# A fitted model's guesses for real and hypothetical materials (not calculations)

| crystal | method | valence band discontinuity ΔEv (positive if higher in the film) [eV] |
|---|---|---|
| rhombohedral AgInO₂(011̄2)/hexagonal MoSe₂(0001) heterojunction | ML-r2SCAN+rVV10 with HSE06 band edges | -0.6 |
| tetragonal BaAu₂O₄(110)/brownmillerite Ba₂In₂O₅(100) heterojunction | ML-r2SCAN+rVV10 with HSE06 band edges | -0.9 |
| P-1 Ca2V2O7(101) on Fm-3m Cs2TeCl6(110) | ML-r2SCAN+rVV10 with HSE06 band edges | -0.8 |
| orthorhombic InGaN₂(100) [wurtzite (11-20)]/trigonal SiO₂(011̄1) heterojunction | ML-r2SCAN+rVV10 with HSE06 band edges | 2.6 |
| trigonal La₂O₃(0001)/orthorhombic BaZnOS(010) heterojunction | ML-r2SCAN+rVV10 with HSE06 band edges | -0.6 |
| trigonal CaMg₂As₂(0001)/rhombohedral InSe(0001) heterojunction | ML-r2SCAN+rVV10 with HSE06 band edges | 1.5 |
| hexagonal BN(0001)/triclinic In₄Sn₃O₁₂(001) heterojunction | ML-r2SCAN+rVV10 with HSE06 band edges | 1.6 |
| rhombohedral CaPtF₆(011̄2)/trigonal GeO₂(101̄0) heterojunction | ML-r2SCAN+rVV10 with HSE06 band edges | 0.5 |
| Fddd Sc2Te3(001) on P63/mmc Zr2N2S(0001) | ML-r2SCAN+rVV10 with HSE06 band edges | 1.3 |
| hexagonal In₂Se₃(101̄0)/monoclinic Ga₂O₃(100) heterojunction | ML-r2SCAN+rVV10 with HSE06 band edges | 2.3 |
| monoclinic ZnWO₄(010)/cubic C(100) heterojunction | ML-r2SCAN+rVV10 with HSE06 band edges | -2.7 |
| Pnnm FeP2(101) on P4mm PbTiO3(210) | ML-r2SCAN+rVV10 with HSE06 band edges | 1.3 |
| Ibam SiSe2(010) on P21/c SrBiO3(010) | ML-r2SCAN+rVV10 with HSE06 band edges | -1.2 |
| trigonal BaMg₂P₂(0001)/cubic ZnSe(110) heterojunction | ML-r2SCAN+rVV10 with HSE06 band edges | 0.2 |
| P4/nmm BiOCl(001) on R-3c AlF3(01-12) | ML-r2SCAN+rVV10 with HSE06 band edges | 4.6 |
| zinc-blende BeTe(100)/hexagonal BeO(0001)B heterojunction, fit 2 | ML-r2SCAN+rVV10 with HSE06 band edges | 4.9 |